Estimated by a model fitted to DFT

According to surrogate r2SCAN+rVV10, BaO (110) (rock salt structure) covered by CoAl (110) (remark: this method failed a lab check: a work of adhesion's change between two substrates) has an ideal work of separation (W_sep) of 1.14 J/m2.
According to surrogate r2SCAN+rVV10, NbB (111) (CrB structure) covered by Ga (010) (remark: this method has passed no lab check, and failed one on pairs that react) has an ideal work of separation (W_sep) of 2.92 J/m2.
At the surrogate r2SCAN+rVV10 level, SiC2N4 (100) [Pn-3m] covered by Pd2B (010) [Pnnm] (remark: this method failed a lab check: work of separation) shows a separation work of 1.04 J/m2.
According to surrogate r2SCAN+rVV10, CuAlO2 (01-12) [R-3m] covered by BaSnO3 (110) [Pm-3m] has a separation work of 1.61 J/m2.
According to surrogate r2SCAN+rVV10, I-43d Bi4Si3O12(100) on R-3m KLaO2(10-14) has a separation work of 0.57 J/m2.
At the surrogate r2SCAN+rVV10 level, ZnSiAs2 (110) [I-42d] covered by Ru (0001) [P63/mmc] (remark: this method failed a lab check: work of separation) shows a separation work of 2.74 J/m2.
At the surrogate r2SCAN+rVV10 level, Y3TaO7 (100) [C2221] covered by Nb3Te4 (10-10) [P63/m] (remark: this method failed a lab check: work of separation) shows a separation work of 1.26 J/m2.
At the surrogate r2SCAN+rVV10 level, Nb3B2 (110) [P4/mbm] covered by AuSn (10-11) [P63/mmc] shows a separation work of 3.09 J/m2.
At the surrogate r2SCAN+rVV10 level, CdGeAs2 (100) [I-42d] covered by Au (100) [Fm-3m] (remark: this method failed a lab check: work of separation) shows a separation work of 1.51 J/m2.
According to surrogate r2SCAN+rVV10, AlInAs2 (100) [P-4m2] [zincblende (110)] covered by Ta3Al2C (110) [P4132] (remark: this method failed a lab check: work of separation) has a separation work of 2.2 J/m2.
At the surrogate r2SCAN+rVV10 level, Os(0001) on MgO(001) (rock salt structure) (remark: this method failed a lab check: a work of adhesion's change between two substrates) shows an ideal work of separation (W_sep) of 0.99 J/m2.
At the surrogate r2SCAN+rVV10 level, GaN (10−10) (wurtzite structure) covered by Li (110) (remark: this method failed its lab check) shows an ideal work of separation (W_sep) of 1.83 J/m2.
At the surrogate r2SCAN+rVV10 level, TmTl (111) [Pm-3m] covered by Cs (100) [Im-3m] shows a separation work of 0.83 J/m2.
At the surrogate r2SCAN+rVV10 level, Cs2TeBr6 (111) [Fm-3m] covered by WSi2 (110) [I4/mmm] (remark: this method failed a lab check: work of separation) shows a separation work of 1 J/m2.
According to surrogate r2SCAN+rVV10, Pr2O2Se (01-11) [P-3m1] covered by WN (10-10) [P-6m2] (remark: this method failed a lab check: work of separation) has a separation work of 0.91 J/m2.
According to surrogate r2SCAN+rVV10, Ti (10-11) [P63/mmc] covered by PtGe2 (110) [Pnnm] has a separation work of 3.46 J/m2.
According to surrogate r2SCAN+rVV10, MoSi2 (001) [I4/mmm] covered by CoSi2 (110) [Fm-3m] has a separation work of 2.96 J/m2.
According to surrogate r2SCAN+rVV10, NaCl (100) [Fm-3m] covered by SrWO4 (101) [I41/a] has a separation work of 0.38 J/m2.
At the surrogate r2SCAN+rVV10 level, TaO2 (100) [P42/mnm] covered by Sr (0001) [P63/mmc] shows a separation work of 1.45 J/m2.
At the surrogate r2SCAN+rVV10 level, Zr (0001) [P63/mmc] covered by CoSn (10-10) [P6/mmm] shows a separation work of 3.6 J/m2.
At the surrogate r2SCAN+rVV10 level, Pm-3n V3Sn(100) on R-3m Bi2Se3(0001) (remark: this method failed a lab check: work of separation) shows a separation work of 2.13 J/m2.
According to surrogate r2SCAN+rVV10, SrTl (110) [Pm-3m] covered by BaMoO3 (111) [Pm-3m] has a separation work of 1.5 J/m2.
At the surrogate r2SCAN+rVV10 level, Na3P (10-10) [P63/mmc] covered by Sc2C (0001) [P-3m1] (remark: this method failed a lab check: work of separation) shows a separation work of 1.1 J/m2.
According to surrogate r2SCAN+rVV10, Ca3Ti2O7 (110) [Cmc21] covered by Pt3Si (110) [C2/m] (remark: this method failed a lab check: work of separation) has a separation work of 1.32 J/m2.
At the surrogate r2SCAN+rVV10 level, Li2O (111) [Fm-3m] covered by CuInSe2 (101) [I-42d] shows a separation work of 0.25 J/m2.
According to surrogate r2SCAN+rVV10, BeSiN2 (010) [Pna21] covered by Mo3Si (110) [Pm-3n] (remark: this method failed a lab check: work of separation) has a separation work of 2.97 J/m2.
At the surrogate r2SCAN+rVV10 level, GaSb (110) [F-43m] covered by Sc2O2S (0001) [P63/mmc] shows a separation work of 0.24 J/m2.
At the surrogate r2SCAN+rVV10 level, ScAl3N4 (010) [Cm] [wurtzite (11-20)] covered by Ge2ON2 (100) [Cmc21] shows a separation work of 3.12 J/m2.
According to surrogate r2SCAN+rVV10, Rb2O (111) [Fm-3m] covered by V2AlC (0001) [P63/mmc] (remark: this method failed a lab check: work of separation) has a separation work of 0.76 J/m2.
At the surrogate r2SCAN+rVV10 level, Mo3Te4 (01-12) [R-3] covered by LiTl (100) [Pm-3m] shows a separation work of 1.17 J/m2.
At the surrogate r2SCAN+rVV10 level, CaBr2 (110) [Pnnm] covered by Pd (110) [Fm-3m] (remark: this method failed a lab check: work of separation) shows a separation work of 0.75 J/m2.
According to surrogate r2SCAN+rVV10, MnPS3 (001) [C2/m] covered by SrMg (111) [Pm-3m] (remark: this method failed a lab check: work of separation) has a separation work of 1.14 J/m2.